Estimated by a model fitted to DFT

| compound | theory | remark | work of separation [J/m²] |
|---|---|---|---|
| Co$_{2}$FeAl (111)/Pt$_{2}$Si$_{3}$ (0001) interface | estimated r2SCAN+rVV10 | - | 5.14 |
| TiSi$_{2}$ (021) [Cmcm]/SnO$_{2}$ (110) interface | estimated r2SCAN+rVV10 | this method failed a lab check: work of separation | 1.67 |